Throughout this document, values are a machine-learned model's estimates of what the named functional would produce, not calculations or measurements. Some random noise has been added.

In the case of a vacancy whose nearest neighbours include one Sn and three B in Si (remark: all defects neutral), the total cluster binding energy from ML-HSE06 is 2.9 eV.
For a complex of a single S atom replacing P and Te substituting for P at nearest-neighbour separation in GaP (F-43m), the defect binding energy (pair and separate parts all uncharged, positive means bound) at the ML-HSE06 level of theory is 0.54 eV.
Within ML-HSE06, the binding energy (neutral pair relative to its separate neutral parts, positive if bound) for the P-on-S substitution next to substitutional Se on the S site in monolayer WS2 comes to 0.7 eV.
The binding energy (cost of moving the two defects far apart, all species neutral) that ML-HSE06 assigns to Cu at an interstitial site directly beside the Sc interstitial in SiGe (F-43m) is 1.1 eV.
The value we adopt for the ML-HSE06 neutral binding energy (referenced to the two isolated neutral defects, positive if pairing is favoured) of InGaZnO4 containing Hf on the Ga sublattice and Co at an interstitial site as nearest neighbours is 0.4 eV.
Using ML-HSE06, we find that the neutral binding energy (referenced to the two isolated neutral defects, positive if pairing is favoured) for interstitial Fe next to an interstitial Mo atom in bulk hexagonal BN is 1.8 eV.
Modelling a monovacancy with two As substituted in its first shell in Si after capturing Al at an interstitial site with ML-HSE06, one finds that the trap binding energy (last interstitial only, all species neutral, positive if trapped) is 5.33 eV.
Going by ML-HSE06, the defect binding energy (pair and separate parts all uncharged, positive means bound) for one As atom in place of a host O atom directly beside substitutional Sr on the La site in LaAlO3 (R-3c) should be about 0.7 eV.
For CuAu(101) on FeB-type TiSi(210) with S at an areal density of 9.6 nm^-2 between them (remark: this method has passed no lab check, and failed one on pairs that react), the work of separation (relaxed, with the impurity staying on whichever surface gives the lower energy) expected from ML-r2SCAN+rVV10 is about 0.90 J/m2.
With ML-HSE06, the binding energy (drop in energy from two distant neutral defects to one neutral pair) for a defect pair in BN (F-43m) with the Pt interstitial next to substitutional Ge on the B site is about 1.9 eV.
ML-r2SCAN puts the segregation energy (negative when the best interface site is more stable than a site inside the semiconductor) for the Ga_Si substitutional defect at the plane of contact between Zr5Ge3 and Si(110) (remark: an idealized interface) at -0.9 eV.
In the ML-r2SCAN+rVV10 description of Rh(001) on PtCoO2(01-12) (delafossite structure) with an amount of Mn equivalent to 0.92 ML where the two meet (remark: this method has passed no lab check, and failed one on pairs that react), the relaxed separation work (lower of the values for leaving the impurity on the film or on the substrate) is 4.00 J/m².
